Properties predicted by machine learning for possibly hypothetical materials

ML-DFT-r2SCAN run on orthorhombic BiAg5 [No. 65] finished: K0 = 86 GPa
ML-r²SCAN with HSE06 band edges run on PdCu3 on Ge(111) (remark: this method failed a lab check) finished: barrier height ΦBn = 0.64 eV
ML-DFT-r2SCAN run on amorphous SiO2–HfO2 dielectric stack incorporating a layer of Pm–Tm–O with cation fractions of 50% Pm and 50% Tm (remark: a learned potential made the glass; this method failed a lab check; the HfO2 is largely crystalline) finished: threshold voltage shift ΔVth = -0.404 V
ML-r²SCAN+rVV10 run on CoAl(110) on Hf-ended HfB2(0001) (aluminium diboride structure) (remark: this method failed a lab check) finished: separation work = 4.71 J/m^2